Predictions of a model fitted to DFT.

We ran ML-r2SCAN+rVV10 on glassy Sn0.89Mg0.11O1.89 (remark: a learned potential made the glass) and found that its formation energy relative to the pure elements is -1.83 eV per atom.

We ran ML-r2SCAN on a learned potential's paths on interstitial Te (Te(i)) diffusion in tetragonal Pd5CaTe in P4/mmm (path: the easiest) and found that its migration barrier is 1.19 eV.